Si on P's site in PtP2 (Pa-3) was studied in ML-DD-RSH-CAM (remark: further charges may be stable), where its transition level ε(-1/0) measured down from the CBM equals 1.70 eV.

Hf₄SiN₃ (P6₃/mmc) was studied in ML-r²SCAN, where its vibrational Helmholtz energy A_vib at 200 K equals 37.1 meV atom⁻¹.

ZrAcS₄ (C2/m) was studied in ML-r2SCAN+rVV10 shifted to the HSE06 gap, where its predicted absorption onset relative to the band gap equals 0.516 eV.

Within ML-r²SCAN, ZrHfAs2 (P63mc) is found to have a ratio of bulk modulus to shear modulus of 1.75.

Mg₂₂Y₇ (R3m) was studied in ML-r²SCAN, where its universal anisotropy equals 0.38.

Within ML-r2SCAN+U+rVV10, NiInHf₄Ca₂SrO₂ (P2₁/c) is found to have an average volume per atom of 20.2 Å³/atom.

FeIrY₂ (Fm-3m) was studied in ML-r²SCAN, where its spin polarization of the current equals 29 %.

SrFeSe₂O₈ (P-1) was studied in ML-r2SCAN+U shifted to the HSE06 gap, where its long-wavelength refractive index equals 1.83.

Within ML-r2SCAN+SOC, CaPtO3 (Cmcm) is found to have a conduction band spin-splitting energy of 0.0 meV.

Within ML-r²SCAN, AuBe₃ (P-31m) is found to have a small-sphere absorption in water over the 400–700 nm range of 16.3 μm²/μm³.

Within ML-r2SCAN+U, NiCo₃S₆O₂₄ (R3) is found to have a longitudinal sound velocity of 5.65 km s⁻¹.

Within ML-r2SCAN and HSE06, IrY₂O₆ (P2₁/c) is found to have a sub-gap reflectivity R of 0.149.

Within ML-r²SCAN, Pd₆Ba₃Sb₂ (Im-3m) is found to have an interband contribution to ε_2 at 1.25 eV of 17.3.

a Ga₀.₈₁₂₅Al₀.₁₈₇₅N/ZnO heterostructure on GaN(0001) was studied in ML-HSE06+SOC, where its predicted E_g(Al₀.₁₈₇₅Ga₀.₈₁₂₅N) equals 3.48 eV.

Within ML-r²SCAN, BaSrNb₅P₆Ir₅ (Cmcm) is found to have an interband contribution to ε_2 at 3 eV of 16.4.

Within ML-HSE06, Ag₉Cu₃V₄Te₁₆ (I-4c2) is found to have a predicted lowest direct bandgap of 0.99 eV.